Estimates, from a fitted model

Columns: ML-estimated bulk modulus K [GPa]; ML-estimated Debye temperature Θ_D [K]
Y3N2: 118, 410
PSiO: 28.9, 400
LiCuCl3: 18.9, 210
V2InC: 167, 480
Ce2Hg4Ru: 74, 150
CdB2N5: 52, 360
silicon dicarbide (SiC2) (#205): 233, 1100
B0.79C0.21N0.67: 325, 1700
YKCr4O8: 168, 550
TaSbSc2O8: 196, 550
C0.55Ga1.45: 96, 390
KMgBN2 (#139): 54, 390
CsNa1.2Ag2.8S3 (P4/mmm): 31.9, 190
Al7Cu3 (#229): 109, 460
Mn2.81Sn1.19: 63, 280
Ba0.08Sr2.92SNbO8.5: 69, 370